Estimates from a network trained on simulations for possibly hypothetical materials

When a Bi(0001)/Ti-terminated Ti5Si3(0001) stack is calculated with ML-r2SCAN+rVV10 (remark: this method failed a lab check), the W_sep is 1.72 J/m2.